Calculated results with some random noise added

Within approximate hybrid DFT (HSE06), a defect pair of a substitutional zirconium impurity at the hafnium site and a substitutional zirconium impurity at the hafnium site in ferroelectric orthorhombic HfO2 is found to have a binding energy of the complex (> 0 is attractive) for Fermi energy at mid-gap of -0.25 eV.